Output of a DFT surrogate for real and hypothetical materials.

ML-r2SCAN with HSE06 band edges gives the Se(N) defect in Ga2AlN3 [#44] (remark: further charges may be stable) a charge-state transition level (1+/0) referenced to the VBM of 3.7 eV.
ML-r2SCAN+rVV10 with HSE06 band edges gives the S(O) defect in Bi2O2Se [#15] (remark: further charges may be stable) a charge-state transition level (1+/0) referenced to the VBM of 0.4 eV.